Task: estimate the ML-r²SCAN result for the (010) surface of In6WO12 in Pca21.
Answer: surface energy σ 1.1 J m-2

Task: estimate the ML-r2SCAN+rVV10 result for the antimony trioxide(010) surface in P-1, No. 2.
Answer: surface energy σ 0.2 J m-2